formula  space group  functional  electronic permittivity by r2SCAN
Sr2CaMoO6  I4/m  ML-r2SCAN  4.33